Approximate values: calculated results with some random noise added.

The predicted ΔE relative to the closest pair (lowest found, q = +2, d = 4.97 Å) for Al on Y's site next to a vacancy of O in cubic Y2O3 (Ia-3), using approximate r2SCAN, is about 1.4 eV.
Next is a P–H defect pair (P(S)–H(i)) in molybdenite (MoS2) (P63/mmc), where approximate HSE06 puts the pairing energy (neutral pair from neutral constituents, positive = bound) at about 2.8 eV.
The approximate HSE06 result for the E_seg (relative to bulk InP) of zinc sitting on aluminum or indium sites where the In0.5Al0.5As layer meets the underlying InP(001) (1.43×10¹⁴ atoms/cm²) is -0.1 eV.
For a system consisting of Al migration by the vacancy mechanism in Ni (Fm-3m, fcc, on Ni's site, paired with a vacancy of Ni), the approximate r2SCAN single-vacancy formation energy is 1.2 eV.
For the upper-bound migration barrier for 2D percolation within the (0 1 0) plane of diffusion of interstitial As in HfZrO4 (Pc, ordered ferroelectric, q=-1), approximate r2SCAN yields about 1.60 eV.
With approximate HSE06, the pairing energy (C(Si)× + Mg(Si)× -> (C(Si)–Mg(Si))×, positive = bound) for a C–Mg defect pair (CSi–MgSi) in β-Si3N4 is 2.74 eV.
Method: approximate r2SCAN; property: vacancy–solute binding energy (positive values indicate attraction); structure: diffusion of Nb-site Au via Nb vacancies in Nb (Im-3m, bcc); value: about 0.23 eV.
In this work, the pairing energy (neutral pair from neutral constituents, positive = bound) for a Lu–Si defect pair (LuHf–SiHf) in m-HfO2 at the approximate HSE06 level is about 0.87 eV.
According to approximate r2SCAN, the energy barrier for three-dimensional migration for diffusion of Ti-site Sr via Ti vacancies in TiO2 (P42/mnm, rutile, q=-6) (remark: The guest and the vacancy have formal charges of one sign, so they may repel, and be kept together only by the definition) equals 2.3 eV.
Entry for a MoxW1−xSe2 (x = 0.75)/ZrSSe van der Waals heterostructure: approximate r²SCAN+rVV10 with HSE06 band edges conduction band step from the bottom layer to the top layer = about 1.37 eV.
Q: What is the approximate HSE06 ΔE_m ([0 0 1] direction) for diffusion of interstitial vanadium in ZrSiO4 (I41/amd, zircon-type, q=+2, unpaired electrons: 3)? A: about 1.3 eV.
Within approximate r2SCAN, the solute energy within In0.25Ga0.75As referenced to that within GaAs for the P-on-As substitutional defect at the interface of In0.25Ga0.75As on (001)-oriented GaAs (1.56×10¹⁴ atoms/cm²) comes to -0.10 eV.
For reference, the approximate dielectric-dependent hybrid with spin–orbit coupling conduction band step from the first layer to the second layer for a SrZrxHf1−xO3 (x = 0.5)/PbHfO3 heterostructure, strained to SrZr0.5Hf0.5O3 (001) (remark: this method failed a lab check: barrier for electrons) is about -1.3 eV.
According to approximate r2SCAN, the upper limit on E_mig for 3D diffusion for diffusion of interstitial Au in Ga2O3 (C2/m, β-phase, q=+1) equals about 2.4 eV.
For a Hf–N defect pair (HfZr–NO) in m-ZrO2, the metastable (2+/1+) CTL below the CBM at the approximate HSE06 level of theory is about 3.03 eV.
Using approximate r2SCAN, we find that the activation energy of the diffusion coefficient for diffusion of W-site Co via W vacancies in W (Im-3m, bcc) is about 5.62 eV.
